Surrogate-model predictions

Sc(0001) on InTaO4(010) (wolframite structure) by ML-predicted r²SCAN+rVV10 (remark: this method failed a lab check: a work of adhesion's change between two substrates) => interfacial work of separation 3.44 J m⁻²
cubic HgPo(110) on an orthorhombic ZrGeTe4(010) substrate by ML-predicted r²SCAN+rVV10 (remark: this method failed a lab check: work of separation) => interfacial work of separation 0.39 J m⁻²